Calculated results with some random noise added

Compound  Symmetry  Case  Theory  Remark  Result
wurtzite GaN  -  Sc_Ga substitution paired with a Ga_i interstitial  approximate HSE06  Sc_Ga–Ga_i(+1) has rearranged away from the named sites; the host may rearrange around Sc_Ga–Ga_i(-1)  +1/-1 transition level relative to the CBM (downward) 0.27 eV
hexagonal La2O3  -  complex of the oxygen vacancy and a vacant oxygen site  approximate HSE06  -  energy of the 0/-1 transition below the conduction band bottom 0.19 eV
monoclinic HfO2  -  La_Hf substitution next to the O vacancy  approximate HSE06  -  ε(-1/-2) measured down from the conduction band edge 0.53 eV
monoclinic ZrO2  -  Ge on Zr's site next to Sc on Zr's site  approximate HSE06  -  ε(-1/-3) measured down from the conduction band edge 1.27 eV
zinc-blende GaP  F-43m  O on P's site next to interstitial H  approximate HSE06  at or just beyond a band edge in HSE06  transition level below conduction band (0/-2) 0.4 eV
Hf0.5Zr0.5O2 in hafnia's polar orthorhombic form, with Hf and Zr in alternate (001) planes  -  complex of lanthanum at a zirconium site and a vacancy on the oxygen site  approximate HSE06  -  ε(0/-1) measured down from the conduction band edge 1.2 eV
InGaZnO4  P2/m  1NN complex of an extra F atom between lattice sites with one Al atom in place of a host Ga atom, an ordered alloy  approximate HSE06  Al_Ga–F_i(+1) can rearrange into a lower defect; Al_Ga–F_i can rearrange into a lower defect  E_C − ε(+2/+1) 3.19 eV
bulk 2H-MoS2  -  single Ti atom replacing Mo with C substituting for S as its nearest neighbour  approximate HSE06  -  transition level below conduction band (-1/-2) 0.31 eV
germanium  -  C at a site normally held by Ge directly beside one Bi atom in place of a host Ge atom  approximate HSE06  -  energy of the +1/0 transition below the conduction band bottom 0.46 eV
wurtzite AlN  -  Ga on Al's site next to O on N's site  approximate HSE06  -  ε(+1/-1) measured down from the conduction band edge 1.35 eV